Surrogate-model predictions

* P6_3/mmc Ru(0001) covered by Fm-3m Al(100): ML-estimated r2SCAN+rVV10 work of separation 4.55 J/m²
* Immm V3B4(112) covered by P-6m2 NbN(10-10): ML-estimated r2SCAN+rVV10 work of separation 2.98 J/m²
* Fm-3m Pt(111) covered by Fm-3m LaSb(100): ML-estimated r2SCAN+rVV10 work of separation 2.85 J/m²
* P4/mmm CoPt(101) covered by I4/mcm Mo2B(211): ML-estimated r2SCAN+rVV10 work of separation 4.55 J/m²
* P6/mmm YCu5(0001) covered by Fm-3m Au(111): ML-estimated r2SCAN+rVV10 work of separation 3.35 J/m²
* I4/mmm In(001) covered by Cmce Ga(111): ML-estimated r2SCAN+rVV10 work of separation 1.13 J/m²
* Ia-3 AgSbF6(100) covered by P4_32_12 Y2Ge2O7(001): ML-estimated r2SCAN+rVV10 work of separation 1.18 J/m²
* Fm-3m TiC(100) covered by Fm-3m La(110): ML-estimated r2SCAN+rVV10 work of separation 2.2 J/m²